# Estimates from a network trained on simulations (not simulated directly)

compound & method & remark & n-type Schottky barrier [eV] \\
\hline
monolayer GeS on Ru(10-11) & ML-r²SCAN+rVV10 with HSE06 band edges & this method failed a lab check & 0.79 \\
Cr (110)/ML MoS$_{2}$ contact & ML-r²SCAN+rVV10 with HSE06 band edges & this method failed a lab check & 0.85 \\
Bi (0001)/ML arsenene contact & ML-r²SCAN+rVV10 with HSE06 band edges & this method failed a lab check & 0.52 \\
CoSi$_{2}$ (110)/ML phosphorene contact & ML-r²SCAN+rVV10 with HSE06 band edges & this method failed a lab check & 0.58 \\
TiN (110)/ML MoSSe (Se side down) contact & ML-r²SCAN+rVV10 with HSE06 band edges & this method failed a lab check & 0.46 \\
ZrN (100)/ML ZrS$_{2}$ contact & ML-r²SCAN+rVV10 with HSE06 band edges & this method failed a lab check & 0.29 \\
Sn (101)/ML HfSe$_{2}$ contact & ML-r²SCAN+rVV10 with HSE06 band edges & this method failed a lab check & 0.23 \\
TiC (100)/ML BiOBr contact & ML-r²SCAN+rVV10 with HSE06 band edges & this method failed a lab check & -0.20 \\
V (110)/ML WSSe (S side down) contact & ML-r²SCAN+rVV10 with HSE06 band edges & this method failed a lab check & 0.73 \\
PtTe$_{2}$/ML GaSe contact & ML-r²SCAN+rVV10 with HSE06 band edges & this method failed a lab check & 0.98 \\
MoSi$_{2}$ (110)/ML MoSSe (S side down) contact & ML-r²SCAN+rVV10 with HSE06 band edges & this method failed a lab check & 0.38 \\
ZrSiSe/ML BiOCl contact & ML-r²SCAN+rVV10 with HSE06 band edges & this method failed a lab check & 0.22 \\
Fe (110)/ML α-In$_{2}$Se$_{3}$ (octahedral In down) contact & ML-r²SCAN+rVV10 with HSE06 band edges & this method failed a lab check & 0.01 \\
Pt (100)/ML PbI$_{2}$ contact & ML-r²SCAN+rVV10 with HSE06 band edges & this method failed a lab check & 0.93 \\
In (001)/ML ZrS$_{3}$ contact & ML-r²SCAN+rVV10 with HSE06 band edges & this method failed a lab check & 0.07 \\
Mg (0001)/ML SnO contact & ML-r²SCAN+rVV10 with HSE06 band edges & this method failed a lab check & 1.48 \\